About these data: all values are estimated by a machine-learned model of the named method and are neither calculated nor measured. Some random noise has been added.

Property: relaxed separation work; system: the NiAl(110)/fluorite-type ThO2(111) interface with B impurities at 1.2e15 cm⁻² (remark: this method failed a lab check: a work of adhesion's change between two substrates); surrogate r2SCAN+rVV10 value: about 1.3 J/m².
The relaxed separation work obtained with surrogate r2SCAN+rVV10 for CuAu(101) on MoO2(-101) (tugarinovite structure) with C at a coverage of 0.44 ML trapped beneath the film (remark: this method has passed no lab check, and failed one on pairs that react) is 1.0 J/m².
If surrogate r2SCAN+rVV10 is used for W(110) on rhombohedral perovskite-type LaAlO3(11-20) with 0.92 ML of H trapped beneath the film (remark: this method failed a lab check: a work of adhesion's change between two substrates), the resulting relaxed work of separation is 1.1 J/m².
With exchange and correlation described by surrogate r2SCAN, the work of separation (relaxed separated slabs minus the joined interface, per unit area, with the impurity on its preferred side) for Ga(010) in contact with AlF3(10-10) (rhombohedral trifluoride structure) across an interface containing C at an areal density of 5.8 nm^-2 (remark: not checked against measurements) is 0.1 J/m2.
Going by surrogate r2SCAN+rVV10, the impurity-modified work of separation for the Rh(111)-on-rhombohedral perovskite-type LaAlO3(10-14) interface carrying 0.50 ML of Cl (remark: this method failed a lab check: a work of adhesion's change between two substrates) should be 0.7 J/m².
For a layer of NiAl(110) on a substrate of ReB2(10-10) (rhenium diboride structure) with 3.5e14 N atoms per square centimetre sandwiched between them (remark: not checked against measurements), the work of separation (relaxed separated slabs minus the joined interface, per unit area, with the impurity on its preferred side) at the surrogate r2SCAN level of theory is 3.0 J/m2.
The impurity-modified work of separation that surrogate r2SCAN+rVV10 assigns to RuAl(110) on MgAl2O4(001) (spinel structure) with 3.1 F atoms per square nanometre trapped beneath the film (remark: this method failed a lab check: a work of adhesion's change between two substrates) is 0.6 J/m².
In this work, the relaxed work of separation (cost per unit area of detaching the film, with the impurity on the more favourable face) for the Ru(0001)/In2O3(0001) (corundum structure) interface after the addition of 12.7 Al atoms per square nanometre (remark: this method failed a lab check: a work of adhesion's change between two substrates) at the surrogate r2SCAN+rVV10 level is about 2.98 J/m².
Our surrogate r2SCAN estimate of the relaxed adhesion energy (work per area to split the interface, minimized over which surface keeps the impurity) for the Ta(110)/Al-ended Ti2AlN(0001) (211 MAX structure) stack with 2.6 atoms of B per square nanometre between the layers (remark: not checked against measurements) is 3.9 J/m².
For a layer of Au(111) on a substrate of lithium niobate-type LiNbO3(11-20) with 0.18 ML of B sandwiched between them (remark: this method failed a lab check: a work of adhesion's change between two substrates), the surrogate r2SCAN+rVV10 relaxed interfacial work of separation is 1.1 J/m2.
In this work, the work of adhesion (energy per area to part the interface into relaxed surfaces, leaving the impurity where the energy is lower) for Bi(0001) on B-ended aluminium diboride-type ZrB2(0001) with 7.1 atoms/nm² of B where the two meet (remark: not checked against measurements) at the surrogate r2SCAN level is 0.02 J/m².
[surrogate r2SCAN] The relaxed work of separation for the interface between Sr(111) and Al-ended V2AlC(0001) (211 MAX structure) containing 4.4e14 O atoms per square centimetre (remark: not checked against measurements) is 0.7 J/m².
In the surrogate r2SCAN description of CuPd(110) bonded to X1 oxyorthosilicate-type La2SiO5(-101) with 12.4 atoms/nm² of H in between (remark: not checked against measurements), the relaxed work of separation (cost per unit area of detaching the film, with the impurity on the more favourable face) is about 0.54 J/m².
